Calculated results with some random noise added

At the approximate r2SCAN level, diffusion of the Nb(Ni)-V(Ni) complex in NiSi2 (Fm-3m, No. 225) (fluorite-type) (remark: The r2SCAN search in 96 sites also met a path whose top is at only about 2.6 eV) shows an energy barrier for three-dimensional migration of 3.01 eV.